Predictions of a model fitted to DFT for real and hypothetical materials.

Task: estimate the ML-r2SCAN result for Se20 Ti19 (P1).
Answer: longitudinal elastic wave velocity (v_l) 5.39 km/s

Task: estimate the ML-r2SCAN result for Y2RhMg (Amm2).
Answer: longitudinal elastic wave velocity (v_l) 4.17 km/s

Task: estimate the ML-r2SCAN result for Br4 Cl1 Li5 (P3m1).
Answer: longitudinal elastic wave velocity (v_l) 3.47 km/s

Task: estimate the ML-r²SCAN+rVV10 result for Ag1 Sb5 Sr8 (I-4).
Answer: longitudinal elastic wave velocity (v_l) 3.57 km/s

Task: estimate the ML-r2SCAN result for Y2Pt5H (Imm2).
Answer: longitudinal elastic wave velocity (v_l) 4.11 km/s

Task: estimate the ML-r2SCAN result for Cr2 Se5 W1 (Cmmm).
Answer: longitudinal elastic wave velocity (v_l) 3.38 km/s

Q: What does ML-r2SCAN give for C1 Cr2 La2 Si2 (C2/m)?
A: The longitudinal elastic wave velocity (v_l) is 5.39 km/s.

Q: What does ML-r²SCAN+U give for Cs1 O8 S2 V1 (R-3)?
A: The longitudinal elastic wave velocity (v_l) is 4.21 km/s.

Q: What does ML-r2SCAN give for Fe1 O48 Si23 (C2)?
A: The longitudinal elastic wave velocity (v_l) is 5.69 km/s.

Task: estimate the ML-r²SCAN+U result for O22 Ra2 Ti13 (P21).
Answer: longitudinal elastic wave velocity (v_l) 6.92 km/s

Q: What does ML-r2SCAN give for La2 O6 Si1 Zn1 (P-1)?
A: The longitudinal elastic wave velocity (v_l) is 5.68 km/s.

Q: What does ML-r2SCAN give for Sr3In4Al4 (Immm)?
A: The longitudinal elastic wave velocity (v_l) is 4.09 km/s.

Q: What does ML-r2SCAN give for TiSe (Pnma)?
A: The longitudinal elastic wave velocity (v_l) is 5.64 km/s.

Q: What does ML-r²SCAN+rVV10 give for Al3 F4 O3 Se1 (P2)?
A: The longitudinal elastic wave velocity (v_l) is 6.73 km/s.

Q: What does ML-r2SCAN give for Na17Sc5O16 (Cm)?
A: The longitudinal elastic wave velocity (v_l) is 6.09 km/s.

Task: estimate the ML-r2SCAN result for NbSm2C2 (R-3m).
Answer: longitudinal elastic wave velocity (v_l) 4.40 km/s